BaMo2Ge3 (space group Cmcm) by ML-r2SCAN meta-GGA -> plasma energy 2.2 eV
alpha-Li5AlO4, at T = 300 K by ML-r2SCAN meta-GGA -> lattice contribution to thermal conductivity in the isotopically pure limit 7 W/m-K
Cu3Au(111)/KTaO3(110) (cubic perovskite type) interface by ML-r2SCAN+rVV10 with HSE06 band edges -> Φ_Bn -0.3 eV
bromine in molybdenum at 600 K by ML-r2SCAN meta-GGA -> ΔG_seg (bulk → GB) -1.7 eV
Pb(110)/1L Bi2Se3 junction by ML-r2SCAN+rVV10 -> unrelaxed interfacial cleavage energy 0.5 J m⁻²
(101)-oriented Ca2In surface (space group Pnma) by ML-r2SCAN meta-GGA -> electron work function 3.1 eV
Mn6C2O9F4 (space group P21/c) by ML-r2SCAN+U -> ΔE_f -2.3 eV atom⁻¹
MgSiO3 (space group R-3), Bi_Mg defect by ML-DD-RSH-CAM (remark: further charges may be stable) -> (0/+) CTL above the VBM 7.3 eV
(001)-oriented YTh2Sr2S3 surface (space group I4/mmm) by ML-r2SCAN+rVV10 -> surface energy per unit area 0.6 J m⁻²
(01-12)-oriented PbZrO3 surface (space group R3), from the bulk band edges by ML-r2SCAN meta-GGA -> IP 5.3 eV
(332)-oriented Zr4FeAl surface (space group I422) by ML-r2SCAN meta-GGA -> electron work function 3.8 eV
Ti25Zn3Ga6Ir (space group Pmn2_1) by ML-r2SCAN meta-GGA -> estimated bandgap 0.0 eV
trigonal SrMg2N2(0001)/SnSe(010) [Cmcm] heterojunction by ML-r2SCAN+rVV10 with HSE06 band edges -> valence band offset E_v(SrMg2N2) − E_v(SnSe) -0.5 eV
Li2MnSnS4 (space group Pna21), Si on Li's site by ML-r2SCAN with HSE06 band edges (remark: further charges may be stable) -> (0/+) CTL above the VBM 2.3 eV
(110)-oriented Nb2V2C3 surface (space group C2/m) by ML-r2SCAN meta-GGA -> electron work function 3.7 eV
Ag2MgGeS4 (space group I-42m), (001) surface, from the bulk band edges by ML-r2SCAN meta-GGA -> IP 5.3 eV